Machine-learning estimates, not calculations

ML-predicted r²SCAN+rVV10 gives the F-43m InAs(110)/R-3m KTbS2(10-14) interface an interfacial work of separation of 0.44 J m⁻².